{"compound": "junction between AlP0.625As0.375 and Ga0.1875Al0.8125As on a (110) In0.4375Al0.5625As substrate", "method": "ML-HSE06 + SOC", "remark": "this method failed a lab check", "valence band offset (AlAs0.375P0.625 relative to Al0.8125Ga0.1875As) [eV]": -0.25}
{"compound": "In0.1875Al0.8125P/Al0.75Ga0.25As0.5P0.5 on InP(110)", "method": "ML-HSE06 + SOC", "remark": "this method failed a lab check", "valence band offset (In0.1875Al0.8125P relative to Al0.75Ga0.25As0.5P0.5) [eV]": -0.24}